Estimates, from a fitted model

Columns: ML-estimated Debye temperature [kelvins]; ML-estimated atomic volume [Å³]
OsW, 390, 14.8
SrCu2P2, 337, 17.1
GdAg5In, 195, 19.6
ZnGa, 293, 16.9
Mn3CrAs4, 304, 16.5
HoGeSr, 248, 28
Rb3AlP2 [P2_1/c], 181, 33
Al2Si0.25Ge0.75O5, 748, 10.5
Cu5Sn8, 236, 20
TaSe1.83Te0.17, 191, 22
Ir6W6C, 354, 14.1
Ti0.86Cr0.14B2, 1115, 8.5
NdSbB4, 498, 12.9
Yb2Ga9Pt3 [P6_522], 255, 17.3
ScSbGa, 293, 22
Ag0.97Au0.03, 224, 17.1